Sn₂Mg₂CaSr (P-3m1) by ML-DFT-r2SCAN => plasma energy 1.67 eV
C36H30N4 (P-1) by ML-DFT-r2SCAN => ion-clamped dielectric constant (r²SCAN) 3.39
AlSr₃P₃ (Cmce), nickel atom occupying an aluminum lattice site by ML-DFT-HSE06 (remark: further charges may be stable) => (0/+) thermodynamic transition level above the valence band edge 0.04 eV
Mo (Im-3m), dilute Cu solute by ML-DFT-r2SCAN => E_sol relative to the pure solute element 1.12 eV